Properties predicted by machine learning for materials that may not exist (not calculations):

ML-r2SCAN+rVV10 run on tetragonal KBeAlAs2 (space group No. 119), (103)-oriented surface, from the bulk band edges finished: ionization potential (IP) = 4.17 eV
ML-r2SCAN+rVV10 with HSE06 band edges run on Sr2In2O5 (100)/ZrSe3 (101) heterojunction finished: valence band offset of Sr2In2O5 with respect to ZrSe3 = -0.88 eV